Values estimated by a neural network for real and hypothetical materials (not first-principles results)

In0.3125Al0.6875As0.1875P0.8125/Mg0.875Hg0.125S interface, pseudomorphic on GaAs(001)
functional: ML-HSE06 with spin–orbit coupling
remark: this method failed a lab check
valence-band edge of In0.3125Al0.6875As0.1875P0.8125 above that of Hg0.125Mg0.875S: 1.48 eV

Sb(0001) on RuO2(101) (rutile structure)
functional: ML-r²SCAN+rVV10
remark: this method failed a lab check
W_sep: 0.79 J/m^2

Sr3Pt6V2 (#229)
functional: ML-r2SCAN meta-GGA
plasma energy ħω_p: 2.22 eV

SnTi3Te8 (#166)
functional: ML-r²SCAN+rVV10
estimated electronic band gap: 0.00 eV